Surrogate-model predictions

According to ML-predicted HSE06, the C_Si-Ga_C complex in 4H-SiC (remark: shallow levels aren't counted) has a (+2/+1) level measured from the valence band maximum of 0.27 eV.